Machine-learning estimates, not calculations

ML-estimated HSE06 predicts that Ge occupying one Si site next to one Ti atom in place of a host C atom in 4H-SiC (space group P63mc) has a binding energy of the pair in charge state 0 of 0.09 eV.

ML-HSE06 gives a nearest-neighbor pair of S replacing an O atom and Be substituting for Hf in monoclinic HfO2 a binding energy (positive if they attract) (Be_Hf(-2) + S_O(+4) → Be_Hf–S_O(+2)) of 5.31 eV.